Q: What does ML-HSE06 give for the AlNa₄NH₄(112̄0) surface [P3m1] (from the bulk band edges)?
A: The ionization energy is 3.55 eV.

Task: estimate the ML-r²SCAN result for BeZn2O3 [Cmc21].
Answer: ε_elec from r2SCAN 3.71

Q: What does ML-r²SCAN+rVV10 with HSE06 band edges give for monolayer HfS₂ on a NiAl (110) electrode (remark: this method failed a lab check)?
A: The electron barrier height is 0.31 eV.

Task: estimate the ML-r²SCAN+rVV10 with HSE06 band edges result for Fm-3m LiCl(100) on I4mm BaSrTi2O6(110) [perovskite (100)].
Answer: VBO (LiCl relative to BaSrTi₂O₆) -0.15 eV